crystal	space group	case	method	remark	result
Rb5AgP2	Immm, No. 71	Mg-for-Ag substitution (Mg_Ag), in the growth limit that most favours this defect	ML-r²SCAN with HSE06 band edges	further charges may be stable	formation energy for EF in the middle of the band gap 0.82 eV
Ag2HgSiTeS3	Cm, No. 8	vacant S site (Va_S), in the growth limit that most favours this defect	ML-r²SCAN+rVV10 with HSE06 band edges	further charges may be stable	formation energy for EF in the middle of the band gap 1.01 eV
Sr3SiO5	P4/ncc	Si vacancy, in the growth that favours it most	ML-r²SCAN with HSE06 band edges	further charges may be stable	formation energy for EF in the middle of the band gap 1.70 eV
MgGeP2	I-42d, No. 122	La-for-Ge substitution (La_Ge), in the growth limit that most favours this defect	ML-r²SCAN with HSE06 band edges	further charges may be stable	formation energy for EF in the middle of the band gap 2.91 eV
Ba2PtH4	Pnma	Pt vacancy, in the growth that favours it most	ML-r²SCAN with HSE06 band edges	further charges may be stable	formation energy for EF in the middle of the band gap 0.75 eV
Hf2RuPdBi2	I-42d, No. 122	Te-for-Bi substitution (Te_Bi), in the growth limit that most favours this defect	ML-r²SCAN with HSE06 band edges	further charges may be stable	formation energy for EF in the middle of the band gap 0.59 eV
Tl3BTe3	P-1, No. 2	C-for-B substitution (C_B), in the growth limit that most favours this defect	ML-r²SCAN+rVV10 with HSE06 band edges	further charges may be stable	formation energy for EF in the middle of the band gap 2.16 eV
KAuIn2SeS3	Fmmm, No. 69	vacant Se site (Va_Se), in the growth limit that most favours this defect	ML-r²SCAN+rVV10 with HSE06 band edges	further charges may be stable	formation energy for EF in the middle of the band gap 1.62 eV
Mg3ZnO4	C2/m, No. 12	Li-for-Mg substitution (Li_Mg)	an ML model of the study of a defect (r²SCAN, against HSE06's band edges, with one trapped carrier's self-interaction removed)	further charges may be stable	formation energy of the defect with the Fermi level at mid-gap, under growth conditions that favour it -0.56 eV
RuMo2Se4	P-1	Cl on Se's site, in the growth that favours it most	ML-r²SCAN with HSE06 band edges	further charges may be stable	formation energy for EF in the middle of the band gap 0.47 eV
SrBi6V4O20	P-1, No. 2	vacant O site (Va_O), in the growth limit that most favours this defect	ML-r²SCAN with HSE06 band edges	further charges may be stable	formation energy for EF in the middle of the band gap -0.15 eV
SrMgP3O2N5	P21/c	Na on Sr's site, in the growth that favours it most	ML-r²SCAN with HSE06 band edges	further charges may be stable	formation energy for EF in the middle of the band gap 0.07 eV
CuVO3	R-3, No. 148	Lu-for-vanadium substitution (Lu_V)	an ML model of the study of a defect (r²SCAN, against HSE06's band edges)	further charges may be stable	formation energy of the defect with the Fermi level at mid-gap, under growth conditions that favour it 2.83 eV
HfNb3Al4O12	C2/m, No. 12	Fe-for-Nb substitution (Fe_Nb)	an ML model of the study of a defect (r²SCAN, against HSE06's band edges)	further charges may be stable	formation energy of the defect with the Fermi level at mid-gap, under growth conditions that favour it 1.21 eV
CsCuFe2Se3S	Imm2	Cs on Cu's site, in the growth that favours it most	ML-r²SCAN with HSE06 band edges	further charges may be stable	formation energy for EF in the middle of the band gap 2.45 eV
Sr3InAs3	Cmce, No. 64	Sr self-interstitial (Sr_i), in the growth limit that most favours this defect	ML-r²SCAN+rVV10 with HSE06 band edges	further charges may be stable	formation energy for EF in the middle of the band gap 2.40 eV
CsV4S8	C2	Se on S's site, in the growth that favours it most	ML-r²SCAN with HSE06 band edges	further charges may be stable	formation energy for EF in the middle of the band gap 0.15 eV
KAg3TiTe4	P-43m, No. 215	Te self-interstitial (Te_i), in the growth limit that most favours this defect	ML-r²SCAN+rVV10 with HSE06 band edges	further charges may be stable	formation energy for EF in the middle of the band gap 1.17 eV
CaCuRhF6	P42nm	Li on Ca's site, in the growth that favours it most	ML-r²SCAN with HSE06 band edges	further charges may be stable	formation energy for EF in the middle of the band gap -0.59 eV
Ba3(BO3)As	P63/mmc, No. 194	vacant B site (Va_B), in the growth limit that most favours this defect	ML-r²SCAN with HSE06 band edges	further charges may be stable	formation energy for EF in the middle of the band gap 3.69 eV
ScFeF4	C2/c, No. 15	vacant Fe site (Va_Fe), in the growth limit that most favours this defect	ML-r²SCAN with HSE06 band edges	further charges may be stable	formation energy for EF in the middle of the band gap 0.05 eV
PbPtBr6	C2/c, No. 15	Li-for-Pb substitution (Li_Pb)	an ML model of the study of a defect (r²SCAN+rVV10, against HSE06's band edges, with one trapped carrier's self-interaction removed)	further charges may be stable	formation energy of the defect with the Fermi level at mid-gap, under growth conditions that favour it 0.79 eV
Ba3Se2S	Cc, No. 9	Y-for-Ba substitution (Y_Ba), in the growth limit that most favours this defect	ML-r²SCAN+rVV10 with HSE06 band edges	further charges may be stable	formation energy for EF in the middle of the band gap -0.46 eV
La3AgSiS7	P63, No. 173	O-for-La substitution (O_La), in the growth limit that most favours this defect	ML-r²SCAN with HSE06 band edges	further charges may be stable	formation energy for EF in the middle of the band gap 2.79 eV
SrCuScSe3	P21/m, No. 11	Pr-for-Sr substitution (Pr_Sr), in the growth limit that most favours this defect	ML-r²SCAN with HSE06 band edges	further charges may be stable	formation energy for EF in the middle of the band gap 0.37 eV
BaLa2ZnO5	I4/mcm, No. 140	Al-for-Zn substitution (Al_Zn), in the growth limit that most favours this defect	ML-r²SCAN with HSE06 band edges	further charges may be stable	formation energy for EF in the middle of the band gap -0.39 eV
Cu2SnGeS4	Pmn21	Ge vacancy, in the growth that favours it most	ML-r²SCAN with HSE06 band edges	further charges may be stable	formation energy for EF in the middle of the band gap 1.19 eV
CdIn4Sb4Se	P4	interstitial H	an ML model of the study of a defect (r²SCAN+rVV10, against HSE06's band edges)	further charges may be stable	formation energy of the defect with the Fermi level at mid-gap, under growth conditions that favour it 1.45 eV
HfS2	R-3m, No. 166	Sn-for-Hf substitution (Sn_Hf), in the growth limit that most favours this defect	ML-r²SCAN+rVV10 with HSE06 band edges	further charges may be stable	formation energy for EF in the middle of the band gap 0.38 eV
Li4BaAs2	R-3m, No. 166	antisite Li on the Ba sublattice (Li_Ba), in the growth limit that most favours this defect	ML-r²SCAN+rVV10 with HSE06 band edges	further charges may be stable	formation energy for EF in the middle of the band gap 0.80 eV
Sr2Al2O5	Ima2, No. 46	Ni-for-Al substitution (Ni_Al), in the growth limit that most favours this defect	ML-r²SCAN with HSE06 band edges	further charges may be stable	formation energy for EF in the middle of the band gap -0.42 eV
NaPbB5O9	P21/c	Ge on B's site, in the growth that favours it most	ML-r²SCAN with HSE06 band edges	further charges may be stable	formation energy for EF in the middle of the band gap 1.42 eV